{"compound": "ZrSiTe/1L-Bi₂Se₃", "method": "ML-r2SCAN+rVV10", "unrelaxed work of adhesion [J m-2]": 0.3}